Machine-learning estimates, not calculations

[ML-r²SCAN+rVV10] Co2Al9(011) on Mo3Ge(111): work per unit area to separate the interface into two free surfaces = 4.31 J m-2
[ML-r²SCAN+rVV10] Pt2B(0001) on Cd2GeAs4(100) (remark: this method failed a lab check: work of separation): work per unit area to separate the interface into two free surfaces = 1.73 J m-2
[ML-r²SCAN+rVV10] Bi2O2S(021) on Nd2O2Se(0001): work per unit area to separate the interface into two free surfaces = 0.83 J m-2
[ML-r²SCAN+rVV10] Ti3AlC2(0001) on Dy(0001): work per unit area to separate the interface into two free surfaces = 3 J m-2
[ML-r²SCAN+rVV10] GeSb2Te4(0001) on BaSe3(100): work per unit area to separate the interface into two free surfaces = 0.34 J m-2
[ML-r²SCAN+rVV10] Mo(100) on MgPd(100): work per unit area to separate the interface into two free surfaces = 4.59 J m-2
[ML-r²SCAN+rVV10] MoB2(01-12) on Rb2PtCl6(111) (remark: this method failed a lab check: work of separation): work per unit area to separate the interface into two free surfaces = 1.22 J m-2
[ML-r²SCAN+rVV10] Li(100) on HfMo2(100): work per unit area to separate the interface into two free surfaces = 2.3 J m-2
[ML-r²SCAN+rVV10] Pd2B(010) on cubic GeTe(100) (remark: this method failed a lab check: work of separation): work per unit area to separate the interface into two free surfaces = 1.46 J m-2
[ML-r²SCAN+rVV10] Ir3Si(001) on TaB2(0001): work per unit area to separate the interface into two free surfaces = 6.71 J m-2
[ML-r²SCAN+rVV10] Ba(110) on N-ended TaN(10−12) (tungsten carbide structure) (remark: this method has passed no lab check, and failed one on pairs that react): reversible work per unit area to separate the interface into two free surfaces = 2.23 J m-2
[ML-r²SCAN+rVV10] Y(0001)/Ti-ended Ti2GaC(0001) (211 MAX type) stack (remark: this method has passed no lab check, and failed one on pairs that react): reversible work per unit area to separate the interface into two free surfaces = 3.02 J m-2
[ML-r²SCAN+rVV10] PdCoO2(01-12) on FeRh(100): work per unit area to separate the interface into two free surfaces = 3.55 J m-2
[ML-r²SCAN+rVV10] P42/mnm TaO2(100) on I4/m Ti5Se4(100): work per unit area to separate the interface into two free surfaces = 1.34 J m-2
[ML-r²SCAN+rVV10] HfIr3(111) on ScNi2(111): work per unit area to separate the interface into two free surfaces = 4.81 J m-2
[ML-r²SCAN+rVV10] ZrMo2O8(20-1) on AcCl3(10-10): work per unit area to separate the interface into two free surfaces = 0.77 J m-2
[ML-r²SCAN+rVV10] HfC(100) on CaI2(0001) (remark: this method failed a lab check: work of separation): work per unit area to separate the interface into two free surfaces = 0.25 J m-2
[ML-r²SCAN+rVV10] P42/mmc PtS(110) on Imm2 SrSi6N8(110): work per unit area to separate the interface into two free surfaces = 2.29 J m-2
[ML-r²SCAN+rVV10] P-31m Ta2N(10-10) on Fm-3m NaI(100) (remark: this method failed a lab check: work of separation): work per unit area to separate the interface into two free surfaces = 0.72 J m-2
[ML-r²SCAN+rVV10] Pm-3m FeCo(110) on R-3m LiPb(11-20): work per unit area to separate the interface into two free surfaces = 2.1 J m-2
[ML-r²SCAN+rVV10] Al(110) on ScSe(100): work per unit area to separate the interface into two free surfaces = 1.08 J m-2
[ML-r²SCAN+rVV10] In(110) on Pt2Ge(10-10): work per unit area to separate the interface into two free surfaces = 2.29 J m-2
[ML-r²SCAN+rVV10] I4/mcm CuAl2(211) on Pnnm Pd2B(010): work per unit area to separate the interface into two free surfaces = 2.98 J m-2
[ML-r²SCAN+rVV10] Cu2MgSiS4(010) on SrMg2N2(0001): work per unit area to separate the interface into two free surfaces = 1.01 J m-2